Surrogate-model predictions

- rhombohedral MoB2-type molybdenum diboride (10−14)–CuZn (110) interface: ML-r2SCAN+rVV10 (remark: this method has passed no lab check, and failed one on pairs that react) work of separation 2.9 J/m²